Learned estimates of DFT results for possibly hypothetical materials (not calculations)

- crystalline HfTl/amorphous HfO2 stack: ML-DFT-r2SCAN (remark: a learned potential made the glass) unrelaxed work of separation 2.59 J/m2